Estimates, from a fitted model

Columns: ML-estimated highest optical mode frequency [cm^-1]; ML-estimated formation enthalpy [eV/atom]
PdNiO2 (palladium nickel oxide): 650, -1.0
O50N2: 2000, 0.09
Sr2InSbO5: 680, -2.4
Rb2CdF4: 380, -2.8
Ge3 O9 P1 Tl1: 1100, -2.0
Ba3 Dy2 Ge2 Pt1 Tl9: 160, -0.49
Br1 F6 Li1: 630, -1.4
Li3SeNO3: 990, -1.5
CrIrSb4 (Pmn21): 250, -0.22
K2MnS4 (Pnma): 470, -1.0
Y0.99Nd0.01H1.92 (yttrium neodymium hydride): 1100, -0.78
intermetallic Al2Ir: 400, -0.8
As1 Eu1 Ni1 O3 Sr2: 530, -2.4
K5V2P3O15: 1200, -2.5
As2 Ge1 Mg1: 310, -0.34
As1 Ni1 Pd2 Sb2 Se3: 250, -0.40